# Learned estimates of DFT results (not simulated directly)

According to ML-r²SCAN with hybrid band edges, amorphous Ga0.6Er0.4O1.09N0.27 on Ge (remark: a learned potential made the glass; this method failed a lab check; 4f levels left out) has a conduction-band offset ΔE$_{c}$ (Ga$_{0.6}$Er$_{0.4}$O$_{1.09}$N$_{0.27}$ relative to Ge) of 1.30 eV.